Task: estimate the ML-r2SCAN+U and HSE06 result for monoclinic Hf2Sc5Ti3O20 [Cm, no. 8].
Answer: static relative permittivity 22

Q: What does ML-r2SCAN and r2SCAN+rVV10 give for cubic CsRbGeCl6 [F-43m, no. 216]?
A: The static relative permittivity is 5.3.

Q: What does ML-r2SCAN give for monoclinic Ba3Ca3Mg2Cu4F24 [P21, no. 4]?
A: The static relative permittivity is 10.

Task: estimate the ML-r2SCAN and r2SCAN+rVV10 result for tetragonal Ag2GaAlSe4 [I-4, no. 82].
Answer: static relative permittivity 9